formula; symmetry; method; index of refraction
Y6Sc2TiGe2O18; P-42m; ML-r²SCAN; 2.03
RbSrI3; Pnma; ML-HSE06; 1.75
YTa3S6; P6_3/mcm; ML-HSE06; 3.26
Be2SmSbO6; P21/c; ML-r²SCAN; 1.93
KZnBe3F9; P-6c2; ML-HSE06; 1.360
KMoO2F3; Imma; ML-HSE06; 1.544
CdSb2O6; P-31m; ML-r2SCANh, of the electrons alone, at long wavelengths; 1.91
BaZnO2; P3121; ML-r²SCAN; 1.98